ML-r2SCAN predicts that Sr8ZnIn2 (space group C2/m) has an interband imaginary permittivity ε″ at 0.75 eV of 33.9.
ML-r2SCAN+rVV10 gives the tetragonal Cu2ZnSiTe4(103)/tetragonal BaCu2O2(001) interface an interface dipole of 1.49 eV.
ML-r2SCAN predicts that ZrNi4Ir2 (space group No. 136) has an interband imaginary permittivity ε″ at 1.5 eV of 36.9.
ML-r2SCAN predicts that Ca3Mg4Ge4 (space group Immm) has a colour parameter L* of 78.3.
ML-r2SCAN gives Hf5Nb3Al3Zn9As3 (space group No. 129) an unscreened Drude plasma energy of 2.77 eV.
ML-r2SCAN predicts that CaPt4GaSn2 (space group No. 166) has an interband imaginary permittivity ε″ at 1 eV of 23.4.
ML-r2SCAN predicts that Sm2Mg4Be6Se13 (space group No. 82) (remark: 4f levels left out) has a r2SCAN-calculated gap in the absence of spin-orbit effects of 2.39 eV.
ML-r2SCAN shifted to the HSE06 gap + spin-orbit coupling gives RbCdGa3(CN)6 (space group No. 149) a refractive index for 589 nm light polarised parallel to the c-axis of 1.90.
ML-r2SCAN predicts that CoNi9Zn2 (space group P4/mmm) has an unscreened Drude plasma energy of 5.13 eV.
ML-r2SCAN gives a neutral V vacancy in Mg4V2O9 (space group Cccm) (V-rich) a total magnetic moment change ΔM of 1.03 μB.
ML-r2SCAN predicts that Ca2Pd8As (space group No. 38) has a ratio of bulk to shear moduli (K/G) of 2.95.
ML-r2SCAN predicts that BNbO4 (space group No. 30) (at 300 K) has a Γ_4ph as a percentage of Γ_total for heat-carrying phonons of 3.62.